A fitted model's guesses (not simulated directly)

tetragonal BaTiO3(100) with a cubic ScB12(100) overlayer was studied in ML-r²SCAN+rVV10 (remark: this method failed a lab check), where its interfacial work of separation equals 2.69 J/m^2.
Within ML-r²SCAN+rVV10, tetragonal Ba2ZnN2(101) with an orthorhombic LaFeO3(100) overlayer, coincidence cell 3 (remark: this method failed a lab check) is found to have an interfacial work of separation of 1.05 J/m^2.
orthorhombic K2S3(100) with a cubic LiZn(100) overlayer, coincidence cell 2 was studied in ML-r²SCAN+rVV10 (remark: this method failed a lab check), where its interfacial work of separation equals 1.32 J/m^2.
fcc Cu(110) with a cubic CoGa(110) overlayer, coincidence cell 2 was studied in ML-r²SCAN+rVV10 (remark: this method failed a lab check), where its interfacial work of separation equals 3.18 J/m^2.
Within ML-r²SCAN+rVV10, hexagonal BaNiO3(11-20) with a tetragonal TiAl(101) overlayer (remark: this method failed a lab check) is found to have an interfacial work of separation of 5.24 J/m^2.
Within ML-r²SCAN+rVV10, half-Heusler HoNiSb(100) with a tetragonal Cu2HgSiTe4(110) overlayer (remark: this method failed a lab check) is found to have an interfacial work of separation of 1.49 J/m^2.
Within ML-r²SCAN+rVV10, cubic InSb(110) with a cubic SnF3(100) overlayer (remark: this method failed a lab check) is found to have an interfacial work of separation of 0.32 J/m^2.
hexagonal MoTe2(0001) with a pyrite-type PdSb2(110) overlayer was studied in ML-r²SCAN+rVV10 (remark: this method failed a lab check), where its interfacial work of separation equals 0.44 J/m^2.
zinc-blende AlSb(110) with an orthorhombic Sc2Se3(001) overlayer was studied in ML-r²SCAN+rVV10 (remark: this method failed a lab check), where its interfacial work of separation equals 0.61 J/m^2.
Within ML-r²SCAN+rVV10, R-3c Al2O3(01-12) on Imma Zn2SnS4(001) [spinel (100)] (remark: this method failed a lab check) is found to have an interfacial work of separation of 0.84 J/m^2.
L12 NbIr3(111) with a hexagonal Hf3Al3C5(0001) overlayer was studied in ML-r²SCAN+rVV10 (remark: this method failed a lab check), where its interfacial work of separation equals 4.24 J/m^2.
Fd-3m LaPt2(111) on P-3m1 ZrSe2(0001) was studied in ML-r²SCAN+rVV10 (remark: this method failed a lab check), where its interfacial work of separation equals 1.67 J/m^2.
Within ML-r²SCAN+rVV10, palmierite-type Ba3V2O8(01-12) with a tetragonal TiAl3(101) overlayer (remark: this method failed a lab check) is found to have an interfacial work of separation of 1.14 J/m^2.
rhombohedral NaYS2(0001) with an α-MoGe2(001) overlayer, coincidence cell 2 was studied in ML-r²SCAN+rVV10 (remark: this method failed a lab check), where its interfacial work of separation equals 0.55 J/m^2.
P21212 Pd7Se4(010) on P-3m1 TiSe2(0001) was studied in ML-r²SCAN+rVV10 (remark: this method failed a lab check), where its interfacial work of separation equals 0.89 J/m^2.
Within ML-r²SCAN+rVV10, R-3m GeSb2Te4(0001) on P-3m1 CaZn2As2(10-11) (remark: this method failed a lab check) is found to have an interfacial work of separation of 0.40 J/m^2.